Pt2Ga3 on ZnO(0001)
functional: ML-r2SCAN with HSE06 band edges
remark: this method failed a lab check
electron barrier: 0.0 eV

tetragonal Cr3 Ga4 Rh3 Ti6 Zn6 [I$\bar{4}$]
functional: ML-optB86b-vdW
predicted band gap: 0.0 eV

Ga in Ru at 400 K
functional: ML-DFT (r2SCAN)
free energy of segregation to grain boundaries: -0.5 eV

WMoRhB [Cmc21]
functional: ML-DFT (r2SCAN)
shear modulus: 130 GPa

amorphous Sn48Ni22Ta18Zn12 oxide
functional: ML-r2SCAN+rVV10
remark: a learned potential made the glass
formation energy: -2.0 eV/atom

Bi2CoF11 [C2/c]
functional: ML-r2SCAN+U
predicted band gap: 0.4 eV

amorphous As38Se42Te20
functional: ML-r2SCAN+rVV10
remark: a learned potential made the glass
Young's modulus: 16 GPa

cubic Ag1 In1 Ti1 [F$\bar{4}$3m]
functional: ML-DFT (r2SCAN)
bulk modulus: 93 GPa

La4Zr3O12 [R-3], O and La on each other's sites, charge: 0
functional: ML-DFT (r2SCAN)
energy to exchange two nearby atoms: 7.4 eV

cubic Mo1 Ru2 Ti1 [Fm$\bar{3}$m], single Ru ↔ Mo site swap, charge: 0
functional: ML-DFT (r2SCAN)
energy to exchange two nearby atoms: -0.2 eV

orthorhombic Cs2 O6 Os1 Sr3 [Cmc2$_{1}$]
functional: ML-DFT (r2SCAN)
remark: without LO-TO splitting
highest zone-center phonon: 676 cm-1

orthorhombic N3 O2 Ta1 Ti2 [Cmcm]
functional: ML-DFT (r2SCAN)
electronic permittivity by r2SCAN: 9

monoclinic O8 W3 Zn2 [Cc]
functional: ML-hybrid DFT (HSE06)
electronic permittivity: 5.6

β-Ga$_{2}$O$_{3}$(001) contacted by TaIr
functional: ML-DFT (r2SCAN)
interface energy: 0.9 J/m²

1L WS$_{2}$ in contact with In(101)
functional: ML-r2SCAN+rVV10
unrelaxed work of separation: 0.4 J/m²

Y7Mg [Fm-3m]
functional: ML-DFT (r2SCAN)
bulk modulus: 39 GPa

orthorhombic Fe1 H1 O5 Sn1 Sr1 [P2$_{1}$2$_{1}$2$_{1}$]
functional: ML-r2SCAN+U
hole mass: 5 m_e

tetragonal Ge1 Ir3 [I4/mcm], single Ir ↔ Ge site swap, charge: 0
functional: ML-DFT (r2SCAN)
energy to exchange two nearby atoms: 1.7 eV

Mo in the Ni matrix (T = 550 K)
functional: ML-DFT (r2SCAN)
free energy of segregation to grain boundaries: -0.3 eV

cubic Hg2 O1 Zr6 [Fm$\bar{3}$m]
functional: ML-DFT (r2SCAN)
formation energy: -0.7 eV/atom

orthorhombic distrontium silicide (Sr$_{2}$Si) [Pnma], (101)-oriented surface
functional: ML-DFT (r2SCAN)
ionization potential: 2.5 eV

hexagonal Au2 Ca6 Ni1(11$\bar{2}$0) [P$\bar{6}$2m]
functional: ML-BEEF-vdW, on RPBE's structures
adsorption energy of O by BEEF-vdW: -2.7 eV

orthorhombic SiSe$_{2}$(100) contacted by bct In(101)
functional: ML-r2SCAN+rVV10 with HSE06 band edges
remark: this method failed a lab check
electron barrier: 0.4 eV

amorphous Fe40P19Co37Al4
functional: ML-DFT (r2SCAN)
remark: a learned potential made the glass
density: 7.4 g/cm³

cubic N8 Re1 Sc6 [Fm$\bar{3}$m]
functional: ML-DFT (r2SCAN)
plasma frequency: 2.5 eV

trigonal Cl3 F3 K1 Rb1 Zr1 [P$\bar{3}$]
functional: ML-DFT (r2SCAN)
hole mass: 12 m_e

Sc5P2S4 [C2/m]
functional: ML-DFT (r2SCAN)
plasma frequency: 3.1 eV

AlGaAs$_{2}$(110) contacted by TaB$_{2}$
functional: ML-DFT (r2SCAN)
interface energy: 1.3 J/m²

Ge$_{14}$In$_{18}$Sb$_{26}$Te$_{42}$ glass
functional: ML-r2SCAN with HSE06's shift
remark: a learned potential made the glass; this method failed a lab check
predicted Tauc gap: 0.3 eV

AgMg(110)/rutile-type SnO$_{2}$(100) stack
functional: ML-r2SCAN+rVV10
remark: this method failed a lab check
work of separation: 2.0 J/m²

Zr5Pb3 on CdZnTe2(001)
functional: ML-DFT (r2SCAN)
interface energy: 0.0 J/m²

SiIr [P4/mmm], Ir and Si on each other's sites, charge: 0
functional: ML-DFT (r2SCAN)
energy to exchange two nearby atoms: 2.7 eV